Estimated by a model fitted to DFT

Formula & Method & Remark & Interfacial work of separation [J/m²] \\
\hline
TiC(100) grown on BaNiO3(11-20) & ML-predicted r2SCAN+rVV10 & this method failed a lab check: work of separation & 1.4 \\
P63/mmc Hf3Al3C5(0001) on I4/mcm Ta2B(101) & ML-predicted r2SCAN+rVV10 & - & 3.8 \\